ML estimates for materials that may not exist

Q: What does ML-r2SCANh give for NdO9Ta3 (P2_1/m)?
A: The low-frequency dielectric constant is 40.7.